Machine-learning estimates, not calculations

Task: estimate the ML-predicted r2SCAN+rVV10 result for orthorhombic TaB(111)/orthorhombic ScGe2(010).
Answer: work of separation (WoS) 3.38 J/m^2

Task: estimate the ML-predicted r2SCAN+rVV10 result for trigonal HfTe2(0001)/trigonal CaIr2P2(0001) (remark: this method failed a lab check: work of separation).
Answer: work of separation (WoS) 0.92 J/m^2

Q: What does ML-predicted r2SCAN+rVV10 give for rhombohedral HgIn(01-12)/trigonal MgI2(0001) (remark: this method failed a lab check: work of separation)?
A: The work of separation (WoS) is 0.26 J/m^2.

Q: What does ML-predicted r2SCAN+rVV10 give for cubic NbN(100)/cubic SrTe(100) (remark: this method failed a lab check: work of separation)?
A: The work of separation (WoS) is 0.67 J/m^2.